Estimates from a network trained on simulations for possibly hypothetical materials (not first-principles results):

## crystalline MoNi/amorphous HfO<sub>2</sub> interface, with 2 interfacial O atoms per nm²
ML-r2SCAN results
remark: a learned potential made the glass; this method failed a lab check
effective work function: 4.4 eV

## AlGeTe3 (space group P-31m), at 300 K
ML-r2SCAN results
isotopically pure lattice thermal conductivity: 4 W/(m K)

## P in the Cu matrix (T = 550 K)
ML-r2SCAN results
free energy of segregation to grain boundaries: -0.9 eV

## ZrCu<sub>5</sub>/AlN (0001)
ML-r2SCAN with HSE06 band edges results
remark: this method failed a lab check
electron barrier: 2.8 eV

## FeP2 (space group P63cm)
ML-r2SCAN results
estimated band gap: 0.8 eV

## Sc<sub>6</sub>Y<sub>2</sub>SbO<sub>5</sub> (space group P-4m2, No. 115), oxygen vacancy (Vac<sub>O</sub>) diffusion, path: the easiest
ML-r2SCAN on a learned potential's paths results
migration barrier: 2.0 eV

## Bi<sub>3</sub>Nb<sub>2</sub>TaO<sub>12</sub> (space group C2/c, No. 15)
ML-r2SCAN+rVV10 results
shear modulus: 61 GPa

## La8Pd9Se12 (space group I-42d), interstitial Se, in the growth that favours it most
ML-r2SCAN with HSE06 band edges results
remark: further charges may be stable
formation energy with Fermi level in mid gap: 1.6 eV

## hexagonal Hf<sub>5</sub>Ge<sub>3</sub> (10-10) on tetragonal K<sub>2</sub>MgH<sub>4</sub> (001)
ML-r2SCAN+rVV10 with HSE06 band edges results
remark: this method failed a lab check
electron barrier: 0.8 eV

## Ga<sub>2</sub>In<sub>6</sub>Ca<sub>3</sub>SbAs<sub>9</sub> (space group P-43m, No. 215)
ML-r2SCAN results
remark: without LO-TO splitting
highest zone-center phonon: 241 cm⁻¹

## SrMn/amorphous Al<sub>2</sub>O<sub>3</sub> interface
ML-r2SCAN results
remark: a learned potential made the glass; this method failed a lab check
effective work function: 3.3 eV

## amorphous Ir37Ba35Zr28 oxide
ML-r2SCAN+rVV10 results
remark: a learned potential made the glass
formation energy: -2.7 eV/atom

## Cd in an hcp Co matrix (T = 550 K)
ML-r2SCAN results
free energy of segregation to grain boundaries: -0.6 eV

## Nb<sub>2</sub>Ni<sub>9</sub>O<sub>12</sub> (space group C2/m, No. 12)
ML-r2SCAN+U results
bulk modulus: 182 GPa

## AgSr<sub>7</sub>P<sub>24</sub>O<sub>32</sub> (space group Im-3, No. 204)
ML-r2SCAN results
shear modulus: 19 GPa

## Zn<sub>2</sub>AgBa<sub>8</sub> (space group C2/m, No. 12), (010) surface plane
ML-r2SCAN+rVV10 results
work function: 2.5 eV

## Y<sub>4</sub>RbC<sub>4</sub>N<sub>7</sub>O<sub>2</sub> (space group P-4m2, No. 115)
ML-r2SCAN results
electron effective mass: 1.2 electron masses

## amorphous As92Ta8 oxide
ML-HSE06 results
remark: a learned potential made the glass
estimated gap with tail states: 4.4 eV

## SrLi<sub>2</sub>C<sub>3</sub> (space group I4/mmm, No. 139), (301) surface plane
ML-r2SCAN results
surface energy: 0.6 J/m²

## Zn<sub>3</sub>Ti (space group P4/nmm, No. 129)
ML-r2SCAN results
estimated band gap: 0.0 eV

## Al<sub>2</sub>TeSe<sub>2</sub> (space group Immm, No. 71)
ML-r2SCAN+rVV10 results
remark: without LO-TO splitting
highest zone-center phonon: 404 cm⁻¹

## CoYBa<sub>2</sub>O<sub>5</sub> (space group P4mm, No. 99)
ML-r2SCAN+U results
remark: without LO-TO splitting
highest zone-center phonon: 657 cm⁻¹

## Al0.8125Ga0.1875As/Al0.8125Ga0.1875As0.125P0.875 on GaAs(001)
ML-HSE06 + SOC results
remark: this method failed a lab check
electron barrier from the first layer into the second: -0.4 eV

## ZrNiTe<sub>2</sub> (space group P-3m1, No. 164)
ML-r2SCAN results
plasma frequency: 2.2 eV

## Zn2TaWO6 (space group Fm-3m)
ML-HSE06 results
electronic permittivity: 6.0

## AgTaO3/Sr0.5Pb0.5SnO3 on LaScO3(001)
an ML model of a dielectric-dependent hybrid + SOC results
remark: this method failed a lab check
electron barrier from the first layer into the second: 0.0 eV

## K(110) on LaScO3(001) (orthorhombic perovskite structure)
ML-r2SCAN+rVV10 with HSE06 band edges results
electron barrier: 1.5 eV

## Pu<sub>3</sub>HgCs<sub>2</sub>O<sub>12</sub> (space group P321, No. 150)
ML-r2SCAN results
estimated band gap: 1.0 eV

## interface of BaZrO<sub>3</sub> with Pb<sub>0.5</sub>Ca<sub>0.5</sub>HfO<sub>3</sub>, pseudomorphic on BaHf<sub>0.5</sub>Sn<sub>0.5</sub>O<sub>3</sub>(001)
an ML model of a dielectric-dependent hybrid + SOC results
remark: this method failed a lab check
electron barrier from the first layer into the second: 0.4 eV

## Ti<sub>7</sub>Sr<sub>24</sub>SiO<sub>40</sub> (space group I-4m2, No. 119)
ML-PBE0 results
static dielectric constant: 25

## KMgF<sub>3</sub> (110)/W (110) interface
ML-r2SCAN+rVV10 with HSE06 band edges results
electron barrier: 3.2 eV

## interface of β-Al<sub>0.5</sub>In<sub>0.25</sub>Ga<sub>1.25</sub>O<sub>3</sub> with β-AlGaO<sub>3</sub>, pseudomorphic on β-Al<sub>1.5</sub>Ga<sub>0.5</sub>O<sub>3</sub>(010)
an ML model of a dielectric-dependent hybrid + SOC results
remark: this method failed a lab check
hole barrier from the first layer into the second: 0.2 eV